Rough figures, taken from calculations and perturbed at random

| compound | system | theory | remark | transition level above valence band (+1/-1) [eV] |
|---|---|---|---|---|
| monoclinic ZrO2 | Ta_Zr-O_i pair | approximate HSE06 | Ta_Zr–O_i(+1) is lower with its parts further apart | 1.51 |